Ba2PmPoO6 (Fm-3m)
functional: ML-r2SCAN meta-GGA
plasma frequency: 2.0 eV

YGe2 (Cmcm), Ge and Y on each other's sites, charge: 0
functional: ML-r2SCAN meta-GGA
energy to exchange two nearby atoms: 3.1 eV

AgAlBe₃Mn₉Te₁₄ (P4̄3m, No. 215), Te_Be
functional: ML-HSE06 hybrid DFT
remark: further charges may be stable
transition level above valence band (+1/0): 0.4 eV

(210) BaF₈In₂Zr surface (P2/m, No. 10)
functional: ML-r2SCAN meta-GGA
surface energy: 0.2 J/m2

ZrSr on amorphous HfO2
functional: ML-r2SCAN meta-GGA
remark: a learned potential made the glass; this method failed a lab check
effective work function: 3.2 eV

BeCdSn2S4 (I-42m), (102) surface
functional: an ML model of the study of adsorption in HSE06 (starting from r2SCAN+rVV10's structures)
adsorption energy of CO by HSE06: -0.4 eV

non-crystalline GaGeAsTe (atomic ratio Ga:Ge:As:Te = 9:6:19:66)
functional: ML-r2SCAN meta-GGA
remark: a learned potential made the glass
static dielectric constant: 25

Pa₃Rh₃Sb₄ (I4̄3d, No. 220)
functional: ML-r2SCAN meta-GGA
remark: without LO-TO splitting
top optical phonon: 199 cm-1

LiNbO2 (R3m), H on O's site
functional: ML-r2SCAN with HSE06 band edges
remark: further charges may be stable
transition level above valence band (0/-1): 1.0 eV

Al₈C₃O₄ (R3̄m, No. 166), V_O×, O-rich
functional: ML-r2SCAN meta-GGA
defect formation energy: 6.0 eV

beta-tungsten, dilute limit of Ti doping
functional: ML-r2SCAN meta-GGA
heat of solution from its element: -0.4 eV

SSi23O48 (C2)
functional: ML-HSE06 hybrid DFT
estimated band gap: 5.4 eV

(001) Cu₂O₁₀Si₂U surface (C2/m, No. 12), from the bulk band edges
functional: ML-r2SCAN meta-GGA
ionization energy: 7.7 eV

La (lanthanum) (I4/mmm, No. 139), dilute limit of Cu doping
functional: ML-r2SCAN meta-GGA
heat of solution from its element: 0.4 eV

CdTe/CdS₁₋ₓTeₓ (x = 0.625) interface, strained to MgSe₀.₁₈₇₅Te₀.₈₁₂₅ (110)
functional: ML-HSE06 with spin–orbit coupling
remark: this method failed a lab check
electron barrier from the first layer into the second: -0.5 eV

(111) GaLu₂Ni₂ surface (Pnma, No. 62)
functional: ML-RPBE
adsorption energy of O by RPBE: -2.0 eV

Ba₃Cl₃N (C2/m, No. 12)
functional: ML-r2SCAN+rVV10
mean electron mass: 0.7 m_e

Au₄Cd₂Hg₂Mg₃S₉ (I4̄m2, No. 119), V_Cd×, Cd-rich
functional: ML-r2SCAN+rVV10
defect formation energy: 3.2 eV

trigonal BaSb₂O₆(101̄2) covered by cubic GaP(110)
functional: ML-r2SCAN+rVV10 with HSE06 band edges
valence offset (film less substrate): 3.5 eV

tau-boride B₆Co₂₁Hf₂
functional: ML-r2SCAN meta-GGA
energy of formation: -0.2 eV/atom

bilayer of CuC₂S₂O₆F₆
functional: ML-r2SCAN+rVV10
remark: this method failed a lab check
work of separation: 0.16 J/m²

rhombohedral NaSmSe2 (R-3m, No. 166), substitutional Mg impurity at the Sm site, under the most favorable growth conditions for the defect
functional: ML-r2SCAN+rVV10 with HSE06 band edges
remark: further charges may be stable
formation energy with Fermi level in mid gap: 0.0 eV

Cs2Ta2PSe3O16 (P1)
functional: ML-r2SCAN+rVV10
hole mass: 12 m_e

1L MoSSe (Se side down)/Cd(101̄0)
functional: ML-r2SCAN+rVV10
unrelaxed work of separation: 0.4 J/m²